Estimates, from a fitted model

For each compound: ML-estimated band gap [eV]; ML-estimated formation energy [eV/atom]; ML-estimated incompressibility [GPa]
Cr2ErO5: 2.05 -2.86 181
HfBa3Se7: 1.69 -1.73 37.8
Ru0.9In0.1Se1.95 (Pa-3, no. 205): 0.76 -0.54 136
KBiTe2: 0.58 -0.61 28.4
Li0.16Na0.84PSe2: 2.00 -0.61 21.5
La2Mg2Se2O3: 3.31 -2.91 82
BiCdTe0.1Se1.9Br: 1.45 -0.59 33.9
AuAl5Te8: 1.52 -0.55 34.0